These calculated values have been blurred a little, so none is exact

At the approximate HSE06 level, the N_O-Si_Hf pair in polar orthorhombic HfO2 shows a +1/-1 charge-state transition energy above the VBM of 2 eV. At the approximate HSE06 level, germanium in place of one lanthanum atom paired with a hydrogen interstitial in hexagonal La2O3 (remark: the host may rearrange around Ge_La–H_i(-2); some electrons of Ge_La–H_i(-3) may be the host's own; the host may rearrange around Ge_La–H_i(-3)) shows a transition level above valence band (-2/-3) of 5.16 eV. At the approximate HSE06 level, the nearest-neighbour configuration of the P-on-Si substitution and substitutional Cl on the C site in 4H-SiC shows a +1/0 charge-state transition energy above the VBM of 2.64 eV. At the approximate HSE06 level, the Zn monovacancy with substitutional N on the O site as its nearest neighbour in crystalline InGaZnO4, with Ga and Zn ordered in rows (remark: N_O–v_Zn(+2) can rearrange into a lower defect; the host may rearrange around N_O–v_Zn(+2); the host may rearrange around N_O–v_Zn(+1); N_O–v_Zn can rearrange into a lower defect) shows a +2/+1 level, VBM-referenced of 2.67 eV. At the approximate HSE06 level, the W vacancy in bulk 2H-WSe2 shows a ε(-2/-3) referenced to the valence band edge of 1.32 eV. At the approximate HSE06 level, La in place of one Hf atom in HfZrO4 (Pc) (an ordered alloy) (remark: the host may rearrange around La_Hf(+1)) shows a transition level above valence band (+1/0) of 0.48 eV. At the approximate HSE06 level, a complex of Mg on the Zr sublattice and a single Ta atom replacing Zr at nearest-neighbour separation in monoclinic ZrO2 shows a transition level above valence band (-1/-2) of 5.33 eV. At the approximate HSE06 level, one B atom in place of a host Ge atom paired with a single N atom replacing Ge at nearest-neighbour distance in germanium shows a ε(-1/-3) above the valence band maximum of 0.76 eV. According to approximate HSE06, the nearest-neighbour configuration of one F atom in an interstitial position and O at a site normally held by F in fluorite CaF2 (remark: O_F–F_i(+1) has rearranged away from the named sites) has a ε(+1/0) referenced to the valence band edge of 1.71 eV. According to approximate HSE06, substitutional F on the O site in the first coordination shell of one Ti atom in place of a host Hf atom in hafnon, HfSiO4 (remark: some electrons of F_O–Ti_Hf(-4) may be the host's own) has a ε(-3/-4) − E_V of 7.08 eV. At the approximate HSE06 level, an interstitial N atom adjacent to an extra N atom between lattice sites in wurtzite AlN shows a position of the +1/0 level above the VBM of 2.66 eV. At the approximate HSE06 level, C replacing a B atom in hexagonal BN shows a ε(+1/0) − E_V of 3.1 eV. At the approximate HSE06 level, the 1NN complex of C at a site normally held by Si with one P atom in place of a host Si atom in beta-Si3N4 (P63/m) shows a transition level for 0/-1 relative to the VBM of 3.81 eV. According to approximate HSE06, the nearest-neighbour pair of a single H interstitial and a single C atom replacing O in α-quartz SiO2 has a ε(0/-1) referenced to the valence band edge of 5.19 eV. According to approximate HSE06, the As_Ga-V_Ga complex in cubic GaAs (remark: As_Ga–v_Ga can rearrange into a lower defect) has a -1/-2 thermodynamic level (from VBM) of 1.32 eV. According to approximate HSE06, a germanium atom occupying a gallium site paired with a gallium vacancy in β-Ga2O3 (remark: the host may rearrange around Ge_Ga–v_Ga(+1)) has a +1/0 ionization level above the VBM of 0.27 eV.